| Compound | Symmetry | System | Theory | Result |
|---|---|---|---|---|
| Sr3Ta12Ag2Ge3W2 | Cmcm | - | ML-r2SCAN | interband ε2 (1.5 eV) 23.4 |
| Mg8CoZn2 | C2/m | - | ML-r2SCAN | absorption of a small sphere in water (400 to 700 nm) 9.4 μm²/μm³ |
| CoMnV2O8 | P-3 | - | ML-r2SCAN+U | distance to the next valence band of its spin 0.027 eV |
| Rb2BaCaSn2OsO11 | P21/c | at 300 K | ML-r2SCAN | heat capacity weighted anharmonic linewidth percent of frequency 3.04 |